Estimates for ideal, clean interfaces

Within ML-estimated r²SCAN+rVV10, Zr (0001) bonded to ZrSiO4 (101) (zircon type) (remark: this method failed a lab check: a work of adhesion's change between two substrates) is found to have a work of separation of 2.21 J/m². a film of orthorhombic ZrPtGe (001) on fcc Au (110) was studied in ML-estimated r²SCAN+rVV10, where its work of separation equals 2.81 J/m². a film of cubic NbO (100) on cubic BaSnO3 (100) was studied in ML-estimated r²SCAN+rVV10 (remark: this method failed a lab check: work of separation), where its work of separation equals 4 J/m². Within ML-estimated r²SCAN+rVV10, a film of orthorhombic Cr3C2 (001) on hexagonal Ru (10-10) is found to have a work of separation of 5.7 J/m². Within ML-estimated r²SCAN+rVV10, P3121 GeO2(10-11) on Ibam Ba2ZnBi2(010) is found to have a work of separation of 1.4 J/m². P63/mmc Ti3SiC2(0001) on Pnma PbBr2(001) was studied in ML-estimated r²SCAN+rVV10 (remark: this method failed a lab check: work of separation), where its work of separation equals 2.17 J/m². a film of orthorhombic Zn2SnO4 (001) [spinel (100)] on half-Heusler LiAlGe (110) was studied in ML-estimated r²SCAN+rVV10, where its work of separation equals 1.74 J/m². a film of B20 PdGa (111) on cubic Co2MnSi (111) was studied in ML-estimated r²SCAN+rVV10, where its work of separation equals 4.2 J/m². Within ML-estimated r²SCAN+rVV10, TiAl (101) bonded to ZnTiO3 (0001) (ilmenite type) (remark: this method failed a lab check: a work of adhesion's change between two substrates) is found to have a work of separation of 1.76 J/m². a film of tetragonal ZrAl3 (101) on tetragonal WSi2 (110) was studied in ML-estimated r²SCAN+rVV10, where its work of separation equals 3.22 J/m². a film of orthorhombic Pd3Te2 (021) on cubic LuPd (100) was studied in ML-estimated r²SCAN+rVV10, where its work of separation equals 3.75 J/m². a film of trigonal Ag2F (10-10) on hexagonal LaCu2 (10-11) was studied in ML-estimated r²SCAN+rVV10, where its work of separation equals 2.73 J/m². a film of cubic LaPb3 (111) on fcc Pt (111) was studied in ML-estimated r²SCAN+rVV10, where its work of separation equals 3.07 J/m². a film of zircon-type YVO4 (100) on rhombohedral RbHoSe2 (0001) was studied in ML-estimated r²SCAN+rVV10, where its work of separation equals 0.3 J/m². a film of kagome CoSn (20-21) on tetragonal ZnCN2 (110) was studied in ML-estimated r²SCAN+rVV10 (remark: this method failed a lab check: work of separation), where its work of separation equals 0.81 J/m². Within ML-estimated r²SCAN+rVV10, Pnma BaBr2(001) on P63/mmc GaSe(0001) is found to have a work of separation of 0.24 J/m².